Machine-learning estimates, not calculations

ML-predicted HSE06 run on zinc-blende GaAs, Sn_Ga-Li_i complex (remark: shallow levels aren't counted) finished: +2/0 charge-state transition energy above the VBM = 1.21 eV
ML-predicted HSE06 run on quartz (SiO2) (P3221), Ge on Si's site next to interstitial Si (remark: shallow levels aren't counted) finished: transition level above valence band (-1/-2) = 7.39 eV
surrogate HSE06 run on 4H-SiC (P63mc), substitutional P on the C sublattice next to Zn replacing a C atom (remark: shallow levels aren't counted) finished: 0/-1 level relative to the VBM = 1.46 eV
ML-predicted HSE06 run on monoclinic HfO2, substitutional La on the Hf site and substitutional Cu on the Hf site on neighbouring sites (remark: shallow levels aren't counted) finished: -2/-3 thermodynamic level (from VBM) = 2.48 eV